Machine-learning estimates, not calculations

| Crystal | Functional | Remark | Work of separation [J/m²] |
|---|---|---|---|
| TaP(001)/Cu₂HgSiTe₄(110) stack | ML-r2SCAN+rVV10 | this method failed a lab check: work of separation | 2.54 |
| Nb₂GaC(0001)/Os(10-10) stack | ML-r2SCAN+rVV10 | - | 6.22 |